Estimates, from a fitted model

Columns: ML-estimated band gap [eV]; ML-estimated dielectric constant; ML-estimated polycrystalline shear modulus [GPa]; ML-estimated atomic volume [Å³]
Ba₃Ti₀.₀₃Ge₀.₉₇O, 0.55 31.0 21 31
SrMg₂Bi₂ (#164), 0.43 15.8 24 32
P63mc AsHg3ClSe4, 2.1 22.9 13 26
Ce1.94CsCuLa0.06Se4, 1.6 12.8 19 30
HfCu₃Se₄, 1.8 8.6 20 22
EuAg₂GeTe₄, 1.1 15.4 13 30
LaScS₃, 2.2 22.9 38 22
Li2In1.96Ga0.04GeSe6, 2.3 9.6 16 26